# A fitted model's guesses for materials that may not exist

ML-r2SCAN+rVV10 run on amorphous Sn₀.₇₄Al₀.₁₆Ga₀.₀₇Zn₀.₀₃O₁.₈₆ (remark: a learned potential made the glass) finished: E-modulus = 135 GPa
ML-r2SCAN+rVV10 run on amorphous Sn₀.₅₂P₀.₂₆Zn₀.₂₂O₁.₉₁ (remark: a learned potential made the glass) finished: E-modulus = 93 GPa
ML-r2SCAN+rVV10 run on amorphous La59Al18Ta13Ti10 oxide (remark: a learned potential made the glass) finished: E-modulus = 90 GPa
ML-r2SCAN+rVV10 run on amorphous Al₀.₆₇Na₀.₃₃O₁.₁₇ (remark: a learned potential made the glass) finished: E-modulus = 91 GPa
ML-r2SCAN+rVV10 run on amorphous Te₀.₃₅Ge₀.₂₈Se₀.₂₁S₀.₁₆ (remark: a learned potential made the glass) finished: E-modulus = 18.3 GPa
ML-r2SCAN+rVV10 run on amorphous Cu75H25 at 1.743 g/cm³ (remark: a learned potential made the glass) finished: E-modulus = 73 GPa
ML-r2SCAN+rVV10 run on amorphous Ag₀.₅₈Te₀.₄₂ (remark: a learned potential made the glass) finished: E-modulus = 36.6 GPa
ML-r2SCAN+rVV10 run on amorphous S₀.₄₈Ge₀.₂₆Te₀.₂₆ (remark: a learned potential made the glass) finished: E-modulus = 16.4 GPa
ML-r2SCAN+rVV10 run on amorphous Te₀.₅₁Se₀.₃₅Ge₀.₁₄ (remark: a learned potential made the glass) finished: E-modulus = 16.9 GPa
ML-r2SCAN+rVV10 run on amorphous Te₀.₇₉Si₀.₁₄Sb₀.₀₇ (remark: a learned potential made the glass) finished: E-modulus = 18.4 GPa
ML-r²SCAN run on amorphous Co₀.₈₄Sr₀.₁₆ (remark: a learned potential made the glass; the modulus is about 15% above a fully relaxed glass's) finished: E-modulus = 75 GPa
ML-r2SCAN+rVV10 run on amorphous Te₀.₄₈Ge₀.₃₆Si₀.₁₆ (remark: a learned potential made the glass) finished: E-modulus = 30.3 GPa
ML-r2SCAN+rVV10 run on amorphous Si₀.₅S₀.₃₄Sb₀.₁₆ (remark: a learned potential made the glass) finished: E-modulus = 43.7 GPa
ML-r2SCAN+rVV10 run on amorphous As₀.₃₇S₀.₃₄Sb₀.₂₉ (remark: a learned potential made the glass) finished: E-modulus = 23.1 GPa
ML-r2SCAN+rVV10 run on amorphous Ni96Ti4 oxynitride with 47% N (remark: a learned potential made the glass) finished: E-modulus = 109 GPa
ML-r2SCAN+rVV10 run on amorphous Pb₀.₇₃Mg₀.₂₁Sn₀.₀₆O₁.₀₆ (remark: a learned potential made the glass) finished: E-modulus = 38.9 GPa
ML-r2SCAN+rVV10 run on amorphous La73Mg27 oxynitride with 63% N (remark: a learned potential made the glass) finished: E-modulus = 69 GPa
ML-r2SCAN+rVV10 run on amorphous Nb₀.₇₂Ge₀.₂₈O₂.₃₆ (remark: a learned potential made the glass) finished: E-modulus = 60 GPa
ML-r2SCAN+rVV10 run on amorphous Sc₀.₄₇N₀.₃₂H₀.₂₁ (2.802 g/cm3) (remark: a learned potential made the glass) finished: E-modulus = 192 GPa
ML-r2SCAN+rVV10 run on amorphous Zr₀.₉Ba₀.₁Ox (remark: a learned potential made the glass) finished: E-modulus = 121 GPa
ML-r2SCAN+rVV10 run on amorphous Ge₀.₃₄Ti₀.₃₂Ta₀.₂₇Nb₀.₀₇O₂.₁₇ (remark: a learned potential made the glass) finished: E-modulus = 78 GPa
ML-r2SCAN+rVV10 run on amorphous Al₀.₆₈Mg₀.₃₂O₁.₃₄ (remark: a learned potential made the glass) finished: E-modulus = 140 GPa
ML-r2SCAN+rVV10 run on amorphous Te₀.₅₁P₀.₄₁Se₀.₀₈ (remark: a learned potential made the glass) finished: E-modulus = 20.1 GPa
ML-r2SCAN+rVV10 run on amorphous Si₀.₇₈H₀.₁₁P₀.₁₁ (2.262 g/cm3) (remark: a learned potential made the glass) finished: E-modulus = 99 GPa